Task: estimate the ML-r²SCAN+rVV10 with HSE06 band edges result for I4/mcm Ni2B(211) on I41/amd NbBO4(110) (remark: this method failed a lab check).
Answer: n-type SBH 0.61 eV

Task: estimate the ML-r²SCAN+rVV10 with HSE06 band edges result for a hexagonal TiB2(0001) contact to rhombohedral InF3(10-11) (remark: this method failed a lab check).
Answer: n-type SBH 0.15 eV